Learned estimates of DFT results (not simulated directly).

barium orthoplumbate (001) (I4/mmm)/arsenic triselenide (010) (P2$_{1}$/c) heterojunction by ML-r2SCAN+rVV10 with HSE06 band edges -> valence-band edge of the film above that of the substrate -0.93 eV
fergusonite HoNbO$_{4}$ by ML-r2SCAN+rVV10 -> m$_{e}$* 1.88 m₀
a-Ga–Ge–As–Te–S (8 at.% Ga, 27 at.% Ge, 12 at.% As, 9 at.% Te and 44 at.% S) by ML-r2SCAN+D3 (remark: a learned potential made the glass) -> formation energy -0.22 eV per atom
CoZn on hafnium oxide by ML-r2SCAN (remark: a learned potential made the glass; this method failed a lab check) -> EWF 3.77 eV
Co$_{7}$P$_{25}$ (cobalt phosphide) [R-3, #148] by ML-r2SCAN -> predicted band gap 0.00 eV
SbOBr$_{2}$F(0 1 0) surface [P2$_{1}$/c, #14] by ML-r2SCAN+rVV10 -> ionisation energy 7.91 eV
Be(0001) on Li3PO4(010) (lithiophosphate structure) by ML-r2SCAN+rVV10 with HSE06 band edges -> n-SBH 4.85 eV
Pb$_{2}$ZrO$_{6}$ (lead zirconium oxide) [I4$_{1}$/amd, #141] by ML-r2SCAN0 -> predicted band gap 2.78 eV